Surrogate-model predictions

With estimated r2SCAN+rVV10, we obtain for a HgIn(011̄2) [R3̄m]/LiBr(100) [Fm3̄m] stack (remark: this method failed a lab check: work of separation) a work of separation per unit area of 0.34 J/m². Calculations on Pa-3 MgTe2(100) on P21/m Zn3Mo2O9(10-2) with estimated r2SCAN+rVV10 yield a work of separation per unit area of 0.58 J/m². Calculations on Pnma Mg2SiO4(010) on I41/a SrMoO4(101) with estimated r2SCAN+rVV10 yield a work of separation per unit area of 1.11 J/m². With estimated r2SCAN+rVV10, we obtain for a ZnSe(110) [F4̄3m]/BiInO₃(100) [Pna2₁] stack a work of separation per unit area of 1 J/m². With estimated r2SCAN+rVV10, we obtain for F-43m BeS(111)B on P63/mmc Al5C3N(0001) a work of separation per unit area of 1.58 J/m². Calculations on a Ta₂AlC(0001) [P6₃/mmc]/TiSb₂(112) [I4/mcm] stack with estimated r2SCAN+rVV10 yield a work of separation per unit area of 3.78 J/m². Calculations on a FeCo(110) [Pm3̄m]/Ba₃P₄(010) [Fdd2] stack with estimated r2SCAN+rVV10 (remark: this method failed a lab check: work of separation) yield a work of separation per unit area of 1.54 J/m². Calculations on a Fe₃Al₂Si₄(010) [Cmcm]/Co(110) [Fm3̄m] stack with estimated r2SCAN+rVV10 yield a work of separation per unit area of 4.41 J/m². With estimated r2SCAN+rVV10, we obtain for Fm-3m Ir(110) on P6422 TaSi2(0001) a work of separation per unit area of 5.39 J/m². With estimated r2SCAN+rVV10, we obtain for P4/mmm MnPt(110) on Pm-3m TiIr3(111) a work of separation per unit area of 4.54 J/m². Calculations on P63/mmc CrSb(0001) on F-43m ZnTe(111)B with estimated r2SCAN+rVV10 (remark: this method failed a lab check: work of separation) yield a work of separation per unit area of 1.07 J/m². Calculations on an YSi₂(101̄0) [P6/mmm]/TlCl(100) [Pm3̄m] stack with estimated r2SCAN+rVV10 (remark: this method failed a lab check: work of separation) yield a work of separation per unit area of 0.28 J/m². With estimated r2SCAN+rVV10, we obtain for a K₂PtCl₄(100) [P4/mmm]/SrF₂(111) [Fm3̄m] stack a work of separation per unit area of 0.23 J/m². Calculations on a ZrTe₅(010) [Cmcm]/Ba₂ZnN₂(101) [I4/mmm] stack with estimated r2SCAN+rVV10 (remark: this method failed a lab check: work of separation) yield a work of separation per unit area of 0.55 J/m². With estimated r2SCAN+rVV10, we obtain for I4/mmm HfH2(112) on P63/mmc Zr2InN(10-10) a work of separation per unit area of 1.37 J/m². With estimated r2SCAN+rVV10, we obtain for a ScPt₃(100) [Pm3̄m]/Ir(110) [Fm3̄m] stack a work of separation per unit area of 4.7 J/m². Calculations on a Bi₂Ir₂O₇(111) [Fd3̄m]/GeSb₂Te₄(0001) [R3̄m] stack with estimated r2SCAN+rVV10 (remark: this method failed a lab check: work of separation) yield a work of separation per unit area of 0.88 J/m². Calculations on a Hf₂S(101̄2) [P6₃/mmc]/HgF₂(111) [Fm3̄m] stack with estimated r2SCAN+rVV10 (remark: this method failed a lab check: work of separation) yield a work of separation per unit area of 5.31 J/m². With estimated r2SCAN+rVV10, we obtain for the tetragonal zirconia-structured ZrO₂(001)/Al(001) interface (remark: this method failed a lab check: a work of adhesion's change between two substrates) an interface separation energy of 1.24 J/m². Calculations on a Sc₂Se₃(001) [Fddd]/RbI(110) [Fm3̄m] stack with estimated r2SCAN+rVV10 yield a work of separation per unit area of 0.5 J/m². Calculations on a LaGa₂(101̄2) [P6/mmm]/TaBO₄(110) [I4₁/amd] stack with estimated r2SCAN+rVV10 (remark: this method failed a lab check: work of separation) yield a work of separation per unit area of 1.59 J/m². With estimated r2SCAN+rVV10, we obtain for a Cu₃Au(110) [Pm3̄m]/HfW₂(111) [Fd3̄m] stack a work of separation per unit area of 4.33 J/m². With estimated r2SCAN+rVV10, we obtain for an AlN(101̄0) [P6₃mc]/SrIn₂O₄(100) [Pnma] stack a work of separation per unit area of 2.11 J/m². Calculations on the V₂C(110)/Li(110) interface with estimated r2SCAN+rVV10 (remark: this method has passed no lab check, and failed one on pairs that react) yield an interface separation energy of 2.24 J/m².